{"compound": "CsPuCl14", "space_group": "C2", "method": "ML-r²SCAN+rVV10", "estimated band gap [eV]": 0.91}